Estimates, from a fitted model

# ML-estimated band gap energy [eV]; ML-estimated modulus of rigidity [gigapascals]; ML-estimated enthalpy of formation [eV/atom]
CdAl2S0.8Se3.2: 3.18 21 -1.04
CdKBr3: 4.05 9 -1.48
RbTe2O6: 1.37 49 -1.33
Sr3I3CuS3: 1.85 15 -1.64
Mg2As1.1Bi0.9S5: 1.79 23 -0.85
B5.52Cr0.48O: 2.18 200 -0.73
Ga0.05Mn0.95Na6Se4: 2.51 14 -1.19
Ag6As0.03P0.97S5Cl: 2.08 11 -0.28
Mn2SiTe4: 1.16 16 -0.39
CoH8Fe4N2O6: 2.53 31 -0.96
Eu3In2As4: 0.29 29 -1.02
Cs3Bi0.05Sb1.95Cl9: 2.90 7.4 -1.59
Ba1.98Ca0.02GdNbO6: 4.01 68 -3.37
Pb3F0.65I1.35O2: 2.68 15 -1.29
CdKAs: 0.43 19 -0.50
CsHf0.4W1.6O6: 3.52 37 -2.51